Estimated by a model fitted to DFT

ML-predicted r²SCAN+rVV10 gives an Os (0001) coating on BaO-terminated BaSnO3 (001) (remark: this method failed a lab check: a work of adhesion's change between two substrates) an ideal work of separation (W_sep) of 0.76 J m-2.
ML-predicted r²SCAN+rVV10 gives Nb2C (100) [Pnma] on TaN (11-20) [P-62m] a separation work of 3.28 J m-2.
ML-predicted r²SCAN+rVV10 gives Ta4AlC3 (0001) [P63/mmc] on BeTe (110) [F-43m] (remark: this method failed a lab check: work of separation) a separation work of 2 J m-2.
ML-predicted r²SCAN+rVV10 predicts that TmAu (100) [Pm-3m] on Ca2Si (001) [Pnma] (remark: this method failed a lab check: work of separation) has a separation work of 1.88 J m-2.
ML-predicted r²SCAN+rVV10 predicts that VB2 (10-12) [P6/mmm] on Ru (10-10) [P63/mmc] has a separation work of 4.89 J m-2.
ML-predicted r²SCAN+rVV10 gives MgCl2 (0001) [P-3m1] on CuInS2 (101) [I-42d] a separation work of 0.16 J m-2.
ML-predicted r²SCAN+rVV10 predicts that Bi4Se3 (0001) [R-3m] on MoSe2 (0001) [P63/mmc] (remark: this method failed a lab check: work of separation) has a separation work of 0.33 J m-2.
ML-predicted r²SCAN+rVV10 predicts that a Ca (001) coating on B-terminated VB2 (0001) (remark: this method has passed no lab check, and failed one on pairs that react) has an ideal work of separation (W_sep) of 2.97 J m-2.
ML-predicted r²SCAN+rVV10 gives P63/mmc Ti3SiC2(0001) on Cmcm YSi(001) a separation work of 2.75 J m-2.
ML-predicted r²SCAN+rVV10 predicts that NbB (010) [Cmcm] on W5Si3 (101) [I4/mcm] has a separation work of 5.23 J m-2.
ML-predicted r²SCAN+rVV10 predicts that Ti (0001) [P63/mmc] on YF3 (101) [Pnma] (remark: this method failed a lab check: work of separation) has a separation work of 1.05 J m-2.
ML-predicted r²SCAN+rVV10 gives Ti5Al2C3 (0001) [R-3m] on ZnRh2O4 (111) [Fd-3m] (remark: this method failed a lab check: work of separation) a separation work of 4 J m-2.
ML-predicted r²SCAN+rVV10 gives ThN (100) [Fm-3m] on Ge4As2Te7 (0001) [R-3m] (remark: this method failed a lab check: work of separation) a separation work of 1.56 J m-2.
ML-predicted r²SCAN+rVV10 gives Ce(111) on YF3(111) (β-YF3 structure) (remark: this method failed a lab check: a work of adhesion's change between two substrates) an ideal work of separation (W_sep) of 1.09 J m-2.
ML-predicted r²SCAN+rVV10 predicts that Pnma Ni2Ge(100) on Pm-3m NdCd(110) has a separation work of 2.79 J m-2.
ML-predicted r²SCAN+rVV10 gives Ti2GaN (0001) [P63/mmc] on As2Te3 (100) [C2/m] (remark: this method failed a lab check: work of separation) a separation work of 3.17 J m-2.
ML-predicted r²SCAN+rVV10 predicts that Fd-3m LaNi2(110) on I4/mcm CsN3(110) (remark: this method failed a lab check: work of separation) has a separation work of 0.43 J m-2.
ML-predicted r²SCAN+rVV10 predicts that InGaSb2 (112) [P-4m2] [zincblende (110)] on KI (110) [Fm-3m] has a separation work of 0.2 J m-2.
ML-predicted r²SCAN+rVV10 gives In (001) [I4/mmm] on Hf (10-10) [P63/mmc] a separation work of 2.54 J m-2.
ML-predicted r²SCAN+rVV10 predicts that HfSi2 (010) [Cmcm] on MgO (100) [Fm-3m] (remark: this method failed a lab check: work of separation) has a separation work of 0.71 J m-2.
ML-predicted r²SCAN+rVV10 predicts that NdPt2 (110) [Fd-3m] on Zr5Si3 (10-10) [P63/mcm] has a separation work of 4.12 J m-2.
ML-predicted r²SCAN+rVV10 gives BiFeO3 (11-20) [R3c] on Si3Ge (112) [P-4m2] [diamond structure (110)] a separation work of 2.58 J m-2.
ML-predicted r²SCAN+rVV10 predicts that MgGeAs2 (100) [I-42d] on SnF3 (111) [Fm-3m] has a separation work of 1.03 J m-2.
ML-predicted r²SCAN+rVV10 gives I-42d CaGeN2(110) on R-3m TlErS2(0001) a separation work of 0.39 J m-2.